Estimates, from a fitted model

# ML-estimated compression modulus [GPa]; ML-estimated formation enthalpy [eV atom⁻¹]; ML-estimated coefficient of thermal conductivity [W m⁻¹ K⁻¹]; ML-estimated average atomic volume [Å³]
Ba<sub>0.92</sub>Ni<sub>4</sub>Sb<sub>8.5</sub>Si<sub>3.5</sub>, 90 -0.32 13.4 22
K6HgO4, 35 -1.28 1.58 21
Ba<sub>2</sub>CeO<sub>4</sub> (Pbam, no. 55), 90 -3.36 1.99 18.2
Mn<sub>1.74</sub>In<sub>1.26</sub>, 73 -0.02 7.8 17.3
Dy2O2(SeO4), 140 -2.69 3.43 12.7
Y3LaS6, 75 -2.40 1.67 24
Cu<sub>2</sub>As<sub>2</sub>H<sub>2</sub>PbO<sub>10</sub>, 61 -1.19 2.37 11.8
Sb<sub>3.45</sub>As<sub>0.55</sub>, 41 -0.03 8.8 29